Calculated results with some random noise added

Within approximate DFT-r2SCAN, vacancy-mediated Y diffusion on the Hf sublattice in monoclinic hafnium dioxide (P21/c) (q=-5) (remark: The guest and the vacancy have formal charges of one sign, so they may repel, and be kept together only by the definition) is found to have a migration barrier along [0 0 1] of 3.01 eV.